At the ML-r2SCAN+rVV10 level, I41/amd SrCu2O2(100) on I-42d CuInS2(110) (remark: this method failed a lab check) shows a work of separation W_sep of 1.03 J m⁻².